KZn4P3 (R-3m), K vacancy | ML-DD-RSH-CAM (remark: further charges may be stable) | acceptor level (0/−) below Ec 1.19 eV
Cu2HgSiTe2Se2 (C2), nitrogen atom occupying a tellurium lattice site (N_Te) | ML-HSE06 (remark: further charges may be stable) | acceptor level (0/−) below Ec 0.84 eV
Sb2S3O12 (P21/c), Eu-for-Sb substitution | ML-r2SCAN with HSE06 band edges (remark: further charges may be stable) | acceptor level (0/−) below Ec 2.76 eV
HgIn4As4Se (R3m), Ta on In's site | ML-HSE06 (remark: further charges may be stable) | acceptor level (0/−) below Ec 0.01 eV